## Ga₄AuCu₅ (P4/mmm)
ML-r2SCAN results
VLT (10 nm film): 23.0 %